Task: estimate the ML-HSE06 result for YOBr(111) surface (P21/c, No. 14) (from the bulk band edges).
Answer: ionization energy 7.5 eV

Task: estimate the ML-HSE06 result for Ba2GdSbO6 (P21/c).
Answer: predicted band-gap energy 5.7 eV

Task: estimate the ML-r²SCAN+rVV10 with HSE06 band edges result for antisite Se on the Ga sublattice in ordered AgGaTe1.5Se0.5 (C2/c, No. 15) (Δμ at the growth limit of lowest defect ΔH_f) (remark: further charges may be stable).
Answer: formation energy ΔE_f with the Fermi level at the center of the bandgap 1.9 eV

Task: estimate the ML-r²SCAN+D3 result for a-Ge55As11Se34 (at.%) (remark: a learned potential made the glass).
Answer: form. energy 0.0 eV/atom

Task: estimate the ML-HSE06 result for the (001) surface of LiZn2GaSe4 (I-42m) (from the bulk band edges).
Answer: ionization energy 6.1 eV

Task: estimate the ML-r2SCAN result for Mg2IrO4(201) surface (Pbam, No. 55).
Answer: E_surf 1.5 J m⁻²

Task: estimate the ML-r2SCAN result for a-(GeO2)0.731(Ta2O5)0.156(Al2O3)0.042(ZrO2)0.072 (remark: a learned potential made the glass).
Answer: static dielectric constant 9

Q: What does ML-r2SCAN give for V/O-terminated diamond(100)?
A: The specific interfacial energy is -5.3 J m⁻².

Q: What does ML-r2SCAN give for Hf4ZrN6(010) surface (Cmcm, No. 63)?
A: The E_surf is 1.8 J m⁻².

Task: estimate the ML-r²SCAN+rVV10 with HSE06 band edges result for BaSnO3(100) (Pm-3m) covered by AuZn(110) (Pm-3m) (remark: this method failed a lab check).
Answer: electron Schottky barrier -0.2 eV

Q: What does ML-r2SCAN give for Ni and Lu on each other's sites in LuNiCo (P-62m) (charge: 0)?
A: The energy cost of swapping two nearby atoms is 2.5 eV.

Task: estimate the ML-r2SCAN result for Ba3Dy2O5F2 (I4/mmm, No. 139).
Answer: effective hole mass 1.6 m0

Task: estimate the ML-r²SCAN+rVV10 result for amorphous Sb11Ge4S33Te52 (remark: a learned potential made the glass).
Answer: energy of formation from the elements 0.0 eV/atom

Task: estimate the ML-r²SCAN+rVV10 with HSE06 band edges result for Pmn21 Cu2ZnSiS4(010) on R-3m Sb2Te2Se(0001).
Answer: VBM of Cu2ZnSiS4 relative to Sb2Te2Se -1.0 eV

Q: What does ML-r²SCAN+rVV10 give for Tl3CoCu3Bi2O7 (Pnma, No. 62)?
A: The effective hole mass is 5 m0.

Task: estimate the ML-r2SCAN result for a-Hf0.45Sc0.27Si0.23Ba0.05O0.726N0.726 (remark: a learned potential made the glass).
Answer: static dielectric constant 19